Machine-learning estimates, not calculations

## cubic yttrium sesquioxide [Ia$\bar{3}$, cubic], silicon-for-oxygen substitution adjacent to a tungsten-for-yttrium substitution
estimated HSE06 results
remark: shallow levels aren't counted
trap level E$_{t}$ − E$_{v}$ (1−/0): 3.83 eV

## HfO$_{2}$ (hafnium(IV) oxide) [Pca2$_{1}$, orthorhombic], tantalum-for-hafnium substitution adjacent to the copper interstitial
ML-predicted HSE06 results
remark: shallow levels aren't counted
trap level E$_{t}$ − E$_{v}$ (1+/2+): 4.37 eV

## theta-aluminum(III) oxide, nitrogen-for-oxygen substitution adjacent to a tantalum-for-aluminum substitution
ML-HSE06 results
remark: shallow levels aren't counted
trap level E$_{t}$ − E$_{v}$ (1+/2+): 0.59 eV

## cubic diamond (carbon), cobalt interstitial adjacent to the fluorine interstitial
surrogate HSE06 results
remark: shallow levels aren't counted
trap level E$_{t}$ − E$_{v}$ (1−/0): 4.88 eV

## rutile tin(IV) oxide, beryllium-for-tin substitution adjacent to an yttrium-for-tin substitution
ML-HSE06 results
remark: shallow levels aren't counted
trap level E$_{t}$ − E$_{v}$ (1−/0): 1.2 eV

## Si$_{2}$N$_{2}$O (disilicon dinitride oxide) [Cmc2$_{1}$, orthorhombic], scandium-for-silicon substitution adjacent to interstitial silicon
surrogate HSE06 results
remark: shallow levels aren't counted
trap level E$_{t}$ − E$_{v}$ (0/1+): 4.01 eV

## monoclinic zirconium(IV) oxide [P2$_{1}$/c, monoclinic], boron-for-zirconium substitution adjacent to an indium-for-zirconium substitution
ML-estimated HSE06 results
remark: shallow levels aren't counted
trap level E$_{t}$ − E$_{v}$ (0/1+): 0.72 eV

## wurtzite AlN [P63mc], As on N's site next to Be on Al's site
estimated HSE06 results
remark: shallow levels aren't counted
trap level E$_{t}$ − E$_{v}$ (1+/2+): 0.98 eV

## wurtzite ZnO [P63mc], N on O's site next to interstitial C
estimated HSE06 results
remark: shallow levels aren't counted
trap level E$_{t}$ − E$_{v}$ (0/1+): 2.37 eV

## HfZrO$_{4}$ (hafnium zirconate) [Pc, monoclinic], tantalum-for-hafnium substitution adjacent to the beryllium interstitial, an ordered alloy
ML-estimated HSE06 results
remark: shallow levels aren't counted
trap level E$_{t}$ − E$_{v}$ (3−/2−): 5.03 eV

## zinc-blende gallium monophosphide [F$\bar{4}$3m, cubic], cadmium-for-gallium substitution adjacent to a molybdenum-for-gallium substitution
ML-predicted HSE06 results
remark: shallow levels aren't counted
trap level E$_{t}$ − E$_{v}$ (2−/1−): 2.12 eV

## monoclinic gallium sesquioxide, chlorine-for-oxygen substitution adjacent to the nitrogen interstitial
surrogate HSE06 results
remark: shallow levels aren't counted
trap level E$_{t}$ − E$_{v}$ (0/2+): 1.92 eV

## wurtzite GaN [P63mc], S on N's site next to interstitial Mn
ML-HSE06 results
remark: shallow levels aren't counted
trap level E$_{t}$ − E$_{v}$ (0/1+): 3.2 eV

## 4H-carborundum, indium-for-carbon substitution adjacent to a lanthanum-for-carbon substitution
surrogate HSE06 results
remark: shallow levels aren't counted
trap level E$_{t}$ − E$_{v}$ (2−/1−): 2.72 eV

## BN [F-43m], Ca on B's site next to interstitial Li
ML-HSE06 results
remark: shallow levels aren't counted
trap level E$_{t}$ − E$_{v}$ (0/1+): 0.61 eV

## cubic boron monoarsenide [F$\bar{4}$3m, cubic], tin-for-boron substitution adjacent to the potassium interstitial
ML-estimated HSE06 results
remark: shallow levels aren't counted
trap level E$_{t}$ − E$_{v}$ (0/2+): 1.69 eV

## zinc-blende indium monophosphide, calcium-for-indium substitution adjacent to a gallium-for-phosphorus substitution
estimated HSE06 results
remark: shallow levels aren't counted
trap level E$_{t}$ − E$_{v}$ (0/1+): 0.39 eV

## diamond cubic Si [Fd-3m], interstitial Co next to interstitial Fe
ML-predicted HSE06 results
remark: shallow levels aren't counted
trap level E$_{t}$ − E$_{v}$ (0/1+): 1.02 eV

## alpha-quartz germanium(IV) oxide [P3$_{1}$21, trigonal], germanium monovacancy adjacent to the nickel interstitial
ML-HSE06 results
remark: shallow levels aren't counted
trap level E$_{t}$ − E$_{v}$ (3−/2−): 5.41 eV

## rutile titanium(IV) oxide, lithium-for-titanium substitution adjacent to a nickel-for-titanium substitution
ML-HSE06 results
remark: shallow levels aren't counted
trap level E$_{t}$ − E$_{v}$ (1−/0): 0.39 eV

## InGaZnO$_{4}$ (indium gallium zinc oxide) [P2/m, monoclinic], barium-for-gallium substitution adjacent to interstitial oxygen, an ordered alloy
ML-predicted HSE06 results
remark: shallow levels aren't counted
trap level E$_{t}$ − E$_{v}$ (1−/0): 1.46 eV

## alpha-quartz SiO2 [P3221], interstitial Be next to interstitial vanadium (V, which isn't a vacancy)
surrogate HSE06 results
remark: shallow levels aren't counted
trap level E$_{t}$ − E$_{v}$ (0/1+): 6.3 eV

## rhombohedral perovskite lanthanum aluminium oxide, boron-for-lanthanum substitution adjacent to the fluorine interstitial
surrogate HSE06 results
remark: shallow levels aren't counted
trap level E$_{t}$ − E$_{v}$ (3−/1−): 4.64 eV

## antiferrodistortive strontium titanium trioxide, lanthanum-for-strontium substitution adjacent to a molybdenum-for-titanium substitution
ML-HSE06 results
remark: shallow levels aren't counted
trap level E$_{t}$ − E$_{v}$ (1+/2+): 3.05 eV